Predictions of a model fitted to DFT for real and hypothetical materials:

[ML-r²SCAN] LaPt2Sn2 in #12: electrical resistivity times electron MFP = 15.2 ×10⁻¹⁶ Ω m²
[ML-r²SCAN] Ba7Mg2Rh3ScW6 in #26: electrical resistivity times electron MFP = 43.8 ×10⁻¹⁶ Ω m²
[ML-r²SCAN] CoNiV2 in #123: electrical resistivity times electron MFP = 7.0 ×10⁻¹⁶ Ω m²
[ML-r²SCAN] Nb2V in #139: electrical resistivity times electron MFP = 8.7 ×10⁻¹⁶ Ω m²
[ML-r²SCAN] As4Ca2Ni3Sn in #115: electrical resistivity times electron MFP = 22.0 ×10⁻¹⁶ Ω m²
[ML-r²SCAN] FeNb3Ta in #12: electrical resistivity times electron MFP = 11.3 ×10⁻¹⁶ Ω m²
[ML-r²SCAN] Ba6CuGe7Rh3 in #115: electrical resistivity times electron MFP = 32.5 ×10⁻¹⁶ Ω m²
[ML-r²SCAN] CoZr5 in #189: electrical resistivity times electron MFP = 16.7 ×10⁻¹⁶ Ω m²
[ML-r²SCAN] Al3HfPd2 in #164: electrical resistivity times electron MFP = 14.8 ×10⁻¹⁶ Ω m²
[ML-r²SCAN] PtZnGa2 in Cmcm: electrical resistivity times electron MFP = 14.5 ×10⁻¹⁶ Ω m²
[ML-r²SCAN] AgIr2Tm6 in #12: electrical resistivity times electron MFP = 26.6 ×10⁻¹⁶ Ω m²
[ML-r²SCAN] Cu3Si4Pd3W6Au8 in P-4m2: electrical resistivity times electron MFP = 21.1 ×10⁻¹⁶ Ω m²
[ML-r2SCAN+rVV10] Al5Bi2Ga in #55: electrical resistivity times electron MFP = 11.0 ×10⁻¹⁶ Ω m²
[ML-r²SCAN] Y7Zr5Al5 in R-3m: electrical resistivity times electron MFP = 33.1 ×10⁻¹⁶ Ω m²
[ML-r²SCAN] Ba3Pt2Sn7 in #156: electrical resistivity times electron MFP = 24.9 ×10⁻¹⁶ Ω m²
[ML-r²SCAN] Mo2Nb4Ti5 in #12: electrical resistivity times electron MFP = 10.4 ×10⁻¹⁶ Ω m²
[ML-r²SCAN] B2Ca6GaGe2Hf6 in #38: electrical resistivity times electron MFP = 34.2 ×10⁻¹⁶ Ω m²
[ML-r²SCAN] Os4PtY5 in #123: electrical resistivity times electron MFP = 12.0 ×10⁻¹⁶ Ω m²
[ML-r²SCAN] Ba3Ga2Sn4 in #12: electrical resistivity times electron MFP = 69 ×10⁻¹⁶ Ω m²
[ML-r²SCAN] AuZn2Ni8 in C2/m: electrical resistivity times electron MFP = 10.6 ×10⁻¹⁶ Ω m²
[ML-r²SCAN] NiPd2Y3 in #65: electrical resistivity times electron MFP = 10.1 ×10⁻¹⁶ Ω m²
[ML-r²SCAN] Al9La3Ti2 in #71: electrical resistivity times electron MFP = 47.3 ×10⁻¹⁶ Ω m²
[ML-r2SCAN+rVV10] Co3PdSe8 in #12: electrical resistivity times electron MFP = 16.3 ×10⁻¹⁶ Ω m²
[ML-r²SCAN] Co4Ti5Zn in #65: electrical resistivity times electron MFP = 17.3 ×10⁻¹⁶ Ω m²